Surrogate-model predictions

{"compound": "polar orthorhombic HfO2", "system": "H_i-Na_i complex", "method": "ML-predicted HSE06", "remark": "shallow levels aren't counted", "depth of the +2/0 level below the CBM [eV]": 2.28}
{"compound": "cubic InP", "space_group": "F-43m", "system": "As on In's site next to Mg on In's site", "method": "ML-predicted HSE06", "remark": "shallow levels aren't counted", "0/-1 transition level relative to the CBM (downward) [eV]": 0.2}
{"compound": "4H-SiC", "system": "S on Si's site next to interstitial Na", "method": "surrogate HSE06", "remark": "shallow levels aren't counted", "depth of the +2/+1 level below the CBM [eV]": 1.65}
{"compound": "rhombohedral LaAlO3", "space_group": "R-3c", "system": "Fe replacing a La atom paired with P at an O site", "method": "ML-predicted HSE06", "remark": "shallow levels aren't counted", "+5/+3 level below the conduction band minimum [eV]": 4}
{"compound": "α-quartz SiO2", "space_group": "P3221", "system": "Ag on Si's site next to a vacancy of O", "method": "surrogate HSE06", "remark": "shallow levels aren't counted", "E_C − ε(-1/-2) [eV]": 2.86}
{"compound": "diamond cubic silicon", "space_group": "Fd-3m", "system": "vanadium at a substitutional site adjacent to palladium at a substitutional site", "method": "ML-hybrid DFT (HSE06)", "remark": "shallow levels aren't counted", "(0/-) defect level below the bottom of the conduction band [eV]": 0.35}
{"compound": "cubic Sc2O3", "system": "silver substituting for scandium paired with a Lu_Sc substitution", "method": "ML-predicted HSE06", "remark": "shallow levels aren't counted", "+2/+1 transition level relative to the CBM (downward) [eV]": 5.53}
{"compound": "β-Si3N4", "space_group": "P63/m", "system": "C on Si's site next to Zr on Si's site", "method": "ML-HSE06", "remark": "shallow levels aren't counted", "energy of the -2/-3 transition below the conduction band bottom [eV]": 0.85}
{"compound": "cubic GaP", "system": "Cl_P-Te_P complex", "method": "ML-HSE06", "remark": "shallow levels aren't counted", "depth of the +3/+2 level below the CBM [eV]": 1.19}
{"compound": "β-Ga2O3", "system": "Nb substituting for Ga paired with Se at a site normally held by O at nearest-neighbour distance", "method": "ML-estimated HSE06", "remark": "shallow levels aren't counted", "transition level below conduction band (+4/+2) [eV]": 3.25}
{"compound": "bulk hexagonal BN", "system": "N_i interstitial beside an extra, interstitial K atom", "method": "ML-predicted HSE06", "remark": "shallow levels aren't counted", "transition level below conduction band (-1/-2) [eV]": 1.25}
{"compound": "sapphire (Al2O3)", "system": "one S atom in place of a host O atom as a nearest neighbour of substitutional Zn on the Al site", "method": "surrogate HSE06", "remark": "shallow levels aren't counted", "charge transition level (+3/+1) below the conduction band minimum [eV]": 6.72}